Estimated by a model fitted to DFT

Compound  Functional  Remark  Result
tetragonal TaP (001) deposited on cubic LaPd3 (100)  ML-estimated r2SCAN+rVV10  -  ideal work of separation (W_sep) 4.4 J m⁻²
MAX-phase Ti2GaN (0001) deposited on hexagonal Hf (10-10)  ML-estimated r2SCAN+rVV10  -  ideal work of separation (W_sep) 4.1 J m⁻²
orthorhombic NiSi (011) deposited on bcc V (110)  ML-estimated r2SCAN+rVV10  -  ideal work of separation (W_sep) 4.3 J m⁻²
interface between Ce (111) and Ni2Si (210) (Co2Si structure)  ML-estimated r2SCAN+rVV10  this method has passed no lab check, and failed one on pairs that react  separation work 3.2 J m⁻²
tetragonal Zr2Si (001) deposited on cubic MgSe2 (100)  ML-estimated r2SCAN+rVV10  this method failed a lab check: work of separation  ideal work of separation (W_sep) 3.5 J m⁻²
B2 ErMg (110) deposited on tetragonal BaWO4 (101)  ML-estimated r2SCAN+rVV10  this method failed a lab check: work of separation  ideal work of separation (W_sep) 1 J m⁻²
TiSi2 (021) [Cmcm] deposited on orthorhombic HfSi (001)  ML-estimated r2SCAN+rVV10  -  ideal work of separation (W_sep) 2.5 J m⁻²
hexagonal NiSb (10-10) deposited on tetragonal LaOCl (001)  ML-estimated r2SCAN+rVV10  this method failed a lab check: work of separation  ideal work of separation (W_sep) 0.3 J m⁻²